Estimated by a model fitted to DFT

polar orthorhombic HfO2, interstitial Mn carrying total charge +2 by ML-predicted r2SCAN → activation energy for migration 2.74 eV
GaN [P63mc], +1 state of W(i), wurtzite by ML-predicted r2SCAN → hopping barrier for long-range diffusion 1.21 eV
SnO2 [P42/mnm], interstitial I diffusion, rutile, charge -1 by ML-r2SCAN → diffusion barrier 0.54 eV
Ti [P63/mmc], vacancy-mediated boron diffusion, hcp, on Ti's site, paired with a vacancy of Ti by estimated r2SCAN → migration barrier 1.1 eV